formula, symmetry, case, method, work function [eV]
MnPd, Pm-3m, (110) surface, ML-r2SCAN meta-GGA, 4.42